Predictions of a model fitted to DFT for real and hypothetical materials (not simulated directly).

We ran ML-r²SCAN+rVV10 shifted to the HSE06 gap on tetragonal EuRbSb (P4/nmm, #129) and found that its n$_o$(589 nm) is 2.56.

We ran ML-DFT (r2SCAN) on In3Fe16Cu6Ni3Rh8 (Pm) and found that its saturation magnetic polarisation J$_s$ is 1.390 T.

When tetragonal CoIrSc$_2$ (P4/mmm, #123) is calculated with ML-DFT (r2SCAN), the ρλ is 22.0 ×10⁻¹⁶ Ω m².

We ran ML-r²SCAN+rVV10 on C6H13CaNO9 (P2_1, #4) and found that its estimated direct-gap volume deformation potential a$_V$ is 0.63 eV.

We ran ML-r²SCAN+rVV10 shifted to the HSE06 gap on CsTh2AsP2 (P-3m1) and found that its n$_o$(589 nm) is 3.81.

We ran ML-HSE06 + SOC on In0.5625Al0.4375As/In0.375Ga0.625As0.3125P0.6875 on GaAs(110) and found that its estimated energy gap of In$_{0.5625}$Al$_{0.4375}$As is 1.18 eV.

We ran ML-DFT (PBEsol) on trigonal CrF$_{27}$H$_9$Sb$_{11}$ (P321, #150) and found that its estimated minimum direct band gap is 2.30 eV.

We ran ML-r²SCAN+rVV10 on rhombohedral F$_{35}$K$_{17}$Ni$_9$OSr (R$\bar{3}$m, #166) and found that its total magnetic moment per atom is 0.002 μB/atom.

We ran ML-r²SCAN+rVV10 shifted to the HSE06 gap on rhombohedral Cl$_9$Rb$_3$Tm$_2$ (R$\bar{3}$c, #167) and found that its ideal solar cell efficiency η (thickness L = 0.5 μm, direct absorption) is 0.0 %.

We ran ML-DFT (r2SCAN) on rhombohedral F$_{20}$Ga$_5$GeLa$_3$O$_4$ (R$\bar{3}$m, #166) (at 300 K) and found that its median mean free path Λ of thermal energy carriers is 13.9 nm.

When monoclinic I$_3$SbZn$_3$ (Pm, #6) is calculated with ML-r²SCAN+rVV10 shifted to the HSE06 gap, the α$_{direct}$ at λ = 589 nm is 0.3 per μm.

We ran ML-DFT (r2SCAN) on a neutral Se vacancy in Ba4As2Se (I-42d) and found that its net moment change per monovacancy (ΔM$_{vac}$) is 0.003 Bohr magnetons.

When tetragonal Co$_3$Pt$_2$Sc (P4/mmm, #123) is calculated with ML-DFT (r2SCAN), the reflectivity at 650 nm is 59.9 %.

When orthorhombic AlGeY$_2$Zn (Pmmn, #59) is calculated with ML-DFT (r2SCAN), the reflectivity at 633 nm is 49.2 %.

When tetragonal CuTi$_4$Zr (P4/mmm, #123) is calculated with ML-DFT (r2SCAN), the elastic stiffness C44 is 71.2 GPa.

We ran ML-r²SCAN with HSE06 band edges on the point defect Al$_{Mg}$ in orthorhombic B$_2$C$_2$Mg (Cmce, #64) (in the growth that favours it most) (remark: further charges may be stable) and found that its E$_f$(q = 0, E$_F$ = E$_{VBM}$) is 1.28 eV.